{"formula": "Al0.75In0.25Sb–Ga0.9375Al0.0625Sb heterointerface on a (001) MgSe0.375Te0.625 substrate", "xc": "ML-HSE06+SOC", "remark": "this method failed a lab check", "hole barrier from the first layer into the second [eV]": -0.35}
{"formula": "In0.125Ga0.875As0.125Sb0.875–In0.6875Ga0.3125As0.75Sb0.25 heterointerface on a (001) InP substrate", "xc": "ML-HSE06+SOC", "remark": "this method failed a lab check", "hole barrier from the first layer into the second [eV]": 0.41}
{"formula": "In0.375Ga0.625As/In0.1875Al0.8125As0.5Sb0.5 on AlP(001)", "xc": "ML-HSE06+SOC", "remark": "this method failed a lab check", "hole barrier from the first layer into the second [eV]": -0.22}
{"formula": "Al0.125Ga0.875As/In0.4375Al0.5Ga0.0625P on InP(001)", "xc": "ML-HSE06+SOC", "remark": "this method failed a lab check", "hole barrier from the first layer into the second [eV]": 0.62}
{"formula": "Ga0.5Al0.5As–Ga0.4375In0.5625As heterointerface on a (001) InP substrate", "xc": "ML-HSE06+SOC", "remark": "this method failed a lab check", "hole barrier from the first layer into the second [eV]": -0.12}
{"formula": "Al0.75Ga0.25As0.9375P0.0625/AlAs0.875Sb0.125 on Al0.3125Ga0.6875As0.75Sb0.25(001)", "xc": "ML-HSE06+SOC", "remark": "this method failed a lab check", "hole barrier from the first layer into the second [eV]": -0.03}
{"formula": "Al0.6875Ga0.3125P0.625Sb0.375–In0.25Al0.75As0.25P0.75 heterointerface on a (110) In0.5625Al0.4375As substrate", "xc": "ML-HSE06+SOC", "remark": "this method failed a lab check", "hole barrier from the first layer into the second [eV]": 0.52}
{"formula": "Hg0.25Mg0.75Te/In0.5Ga0.5Sb on InSb(110)", "xc": "ML-HSE06+SOC", "remark": "this method failed a lab check", "hole barrier from the first layer into the second [eV]": -1.11}